Estimates, from a fitted model

ML-estimated bulk modulus [GPa]:
scandium copper oxide Sc2CuO4: 161
K(EuBi3)4: 39.7
Sr3FeS5: 49.5
yttrium zirconium oxide Y4Zr3O12: 164
lanthanum gadolinium oxide LaGdO3 [C2/m]: 133
Ti3BiC2: 157
Sc3Ti4Pb intermetallic: 79
holmium cobalt boride Ho3Co7B2: 158
terbium zirconium oxide Tb2Zr2O7: 170
Nb2Ga3: 148
Dy3P0.73S0.27: 65
zirconium indium gold carbide ZrInAuC: 136
Mn2Ni intermetallic: 105
Tm2Ru2S7: 107
neodymium rhodium arsenide NdRhAs: 116
V3Au4 intermetallic: 169
indium cobalt oxide In2CoO4: 177
Ca0.99Sr0.01CO3: 70
BaPt(SiO3)3: 82
strontium iron sulfide SrFeS3: 49.6
Tm2Si4N6Ge: 142
GeAu2C4N4: 12.8
IrI2O6: 41.7
sodium potassium fluoride Na0.94K0.06F: 46.3
europium tantalum oxide EuTaO4: 170
cobalt iron silicide Co0.5Fe2.5Si: 180
strontium palladium chloride SrPdCl4: 30.0
PrSeF: 93
lanthanum cadmium oxide LaCd2O4: 122
YbSe0.01S1.71As2: 54
Se8S9 [P2/c]: 9.8
Ti3Al2 intermetallic: 112